UPdV$_{2}$ (P4/nmm) by ML-HSE06 hybrid DFT → estimated energy gap 0.00 eV